| Compound | Space group | Case | Method | Workfunction [eV] |
|---|---|---|---|---|
| W4B3 | C2/m | (112) face | ML-r²SCAN | 4.81 |
| Al4Pd2Fe | R-3m | (01-15) face | ML-r²SCAN | 4.49 |
| Nd5Si3P | P63/mcm | (11-22) face | ML-r²SCAN | 3.04 |
| FeCo4Ni3 | Pmmm | (102) surface | ML-r²SCAN | 4.72 |